These calculated values have been blurred a little, so none is exact.

In approximate DFT (r2SCAN), the lowest calculated energy vs. the NN pair (charge 0, separation 4.4 Å) associated with gallium-site indium complexed with oxygen-site sulfur (InGa–SO) in monoclinic gallium sesquioxide is 0.02 eV.
The interfacial work of separation for a ScNiBi(110)/In4Te3(010) junction, according to approximate r²SCAN+rVV10, is 1.2 J m-2.
Q: What is the approximate DFT (r2SCAN) W_sep (unrelaxed) for a largely disordered BaOs gate electrode on Al2O3, interfacial oxygen 2 nm⁻² (remark: a learned potential made the glass)? A: about 2.9 J m-2.
If you need the migration barrier along [0 0 1] for interstitial beryllium diffusion in polar orthorhombic hafnium(IV) oxide (doubly positive), approximate hybrid DFT (HSE06) gives 1.0 eV.
For reference, the approximate DFT (r2SCAN) three-dimensional migration energy for interstitial calcium diffusion in garnet Y3Al5O12 (doubly positive) is about 0.91 eV.
For a NiSb gate electrode on SiO2 (remark: a learned potential made the glass), the W_sep (unrelaxed) at the approximate DFT (r2SCAN) level of theory is 0.4 J m-2.
Result for WSTe on WSe2, approximate r²SCAN+rVV10 with HSE06 band edges level, CBM of WSTe relative to WSe2: 0.41 eV.
We report the approximate DFT (r2SCAN) energy of segregation to the interface from within Al0.5Ga0.5As for Al- or Ga-site Ge at the Al0.5Ga0.5As-on-GaAs(001) interface (sheet concentration of 0.78×10¹⁴ atoms/cm²) as 0.1 eV.
The approximate DFT (r2SCAN) data give the W_sep (unrelaxed) for crystalline W3Ti on amorphous HfO2 with 7 O/nm² between them (remark: a learned potential made the glass) as 2.7 J m-2.
If approximate r²SCAN+rVV10 with HSE06 band edges is used for monolayer LaOI stacked on monolayer GaSe, the resulting CBM of LaOI relative to GaSe is 1.17 eV.
The entry for arsenic occupying Ge or Si lattice sites at the interface of Si0.5Ge0.5 on (001)-oriented silicon (sheet concentration of 1.69×10¹⁴ atoms/cm²) (remark: the alloy is an ordered stand-in) records the approximate DFT (r2SCAN) interfacial segregation energy (Si bulk reference) as 0.0 eV.
Entry for the InP(110)/KTaO3(110) interface: approximate r²SCAN+rVV10 with HSE06 band edges CBM of InP relative to KTaO3 = 1.2 eV.
Entry for hafnium-site magnesium complexed with hafnium-site strontium (MgHf–SrHf) in monoclinic ordered Hf0.5Zr0.5O2 (Pc, #7, modeled as an ordered alloy) (remark: the host may rearrange around Mg_Hf–Sr_Hf(-2)): approximate hybrid DFT (HSE06) metastable E_CBM - E(3−/2−) = about 3.24 eV.
Going by approximate DFT (r2SCAN), the migration energy barrier Em parallel to the (0 0 1) plane for Cr migration by the interstitial mechanism in SnO (P4/nmm, tetragonal, charge 0, unpaired electrons: 2) (remark: At the lowest form or the saddle a carrier is only weakly bound, and spreads over much of the supercell; If the spin changes on the way, to 4 unpaired electrons, the barrier in r2SCAN in the smaller cell could be as low as 1.52 eV) should be 2.21 eV.
With approximate r²SCAN (VASP, relaxed), the ΔSBH for electrons for Sn for Si in the film (site 1, with 4 Si as neighbours) at a contact of amorphous Ti0.33Si0.67 on Si, sample 3 is 0.15 eV.
Note on interstitial fluorine diffusion in 4H-carborundum (singly negative): 3D migration energy Em (upper bound) with approximate DFT (r2SCAN) is 4.12 eV.
For lanthanum-site strontium complexed with an aluminum vacancy (SrLa–VAl) in rhombohedral perovskite lanthanum aluminium oxide, approximate PBE0 gives the binding energy (isolated defects minus complex) for (Sr_La–V_Al)[4−] formed from Sr_La[−] + V_Al[3−] as -0.05 eV.
The formation energy of a vacancy that approximate DFT (r2SCAN) assigns to tungsten-vacancy-assisted migration of tungsten-site tantalum in bcc wolfram is about 3.90 eV.
